# Values estimated by a neural network (not simulated directly)

Calculations on CoLa on amorphous ZrO2 with ML-DFT-r2SCAN (remark: a learned potential made the glass) yield an unrelaxed W_sep of 3.03 J/m².

With ML-r2SCAN+U and HSE06, we obtain for Ba3 F2 Mn2 O14 V4 in C2/m, monoclinic a static εr of 11.3.

Calculations on Cu2 Mg1 O4 in Pca2_1, orthorhombic with ML-DFT-r2SCAN yield a K0 of 117 GPa.

Calculations on GaTi on amorphous ZrO2 with ML-DFT-r2SCAN (remark: a learned potential made the glass; this method failed a lab check) yield an effective workfunction Φ_eff of 3.93 eV.

Calculations on tetragonal BST50(100) [perovskite (110)]/tetragonal magnesium fluoride (110) with ML-r2SCAN+rVV10 (remark: this method failed a lab check) yield a W_sep of 1.20 J/m².

With ML-r2SCAN+rVV10, we obtain for Cd1 Ge1 Na2 O4 in I-4, tetragonal (remark: without LO-TO splitting) a highest Γ-point phonon frequency of 733 cm-1.

With ML-DFT-r2SCAN, we obtain for As2 S2 Si1 Zn3 in P-4m2, tetragonal a shear modulus of 41.3 GPa.

Calculations on Ce8 Ni7 Pb8 Pt1 in C2/m, monoclinic with ML-HSEsol yield an E_form of -0.56 eV atom⁻¹.

With ML-DFT-r2SCAN, we obtain for O15 Sr5 Ta4 in P-3c1, trigonal a shear modulus of 71 GPa.

With ML-DFT-r2SCAN, we obtain for boron phosphide (110) contacted by samarium an interface energy E_int of -1.54 J/m².

With ML-r2SCAN+rVV10, we obtain for Fm-3m Au(111) on P42/mnm V8N(100) (remark: this method failed a lab check) a W_sep of 4.07 J/m².

With ML-r2SCAN+rVV10, we obtain for In1 O8 P2 Y1 in I-4m2, tetragonal a mh of 2.91 m0.

Calculations on Ag1 Bi1 Na1 Rb1 in P2_1/m, monoclinic with ML-r2SCAN+rVV10 yield a shear modulus of 9.4 GPa.

With ML-DFT-r2SCAN, we obtain for Mn4 Ni1 Ta5 in P4/mmm, tetragonal a Drude plasma energy ħΩ_p of 3.53 eV.

With ML-r2SCAN+rVV10 with HSE06 band edges, we obtain for hexagonal molybdenum diselenide (0001) covered by hexagonal Ti2AlC(0001) (remark: this method failed a lab check) an n-SBH of 0.60 eV.

Calculations on the (310) surface of ZnRh2SiS6 in C2/m with ML-r2SCAN+rVV10 yield a surface energy of 0.72 J/m².